A Na vacancy defect in Na2Sn2Se3 (space group C2/c) was studied in ML-r2SCAN with HSE06 band edges (remark: further charges may be stable), where its transition level above valence band (0/-1) equals 0.04 eV.

C5H4ClNO (space group Fdd2) was studied in ML-HSE, where its estimated band gap equals 4.29 eV.

Within ML-r2SCAN+rVV10, Pd(001) on SrO(110) (rock salt structure) (remark: this method failed a lab check) is found to have a work of separation of 1.64 J/m².

Within ML-r2SCAN on a learned potential's paths, Ge migration by the interstitial mechanism in Ti11GeSi4 (space group I422) (path: the easiest) is found to have a migration barrier of 1.19 eV.

GaSb/MgS0.375Te0.625 on Hg0.0625Zn0.9375Te(001) was studied in ML-HSE06 + SOC (remark: this method failed a lab check), where its electron barrier from the first layer into the second equals 0.56 eV.

Within ML-r2SCANh, Sn2NbSb(AsO4)6 (space group R3) is found to have an energy of formation of -1.57 eV per atom.

Within ML-GGA-PBEsol, Nb2Ge5AsSe8 (space group R3) is found to have a bulk modulus of 29.7 GPa.

A dilute Rh solute in fcc magnesium was studied in ML-r²SCAN, where its heat of solution from its element equals -1.12 eV.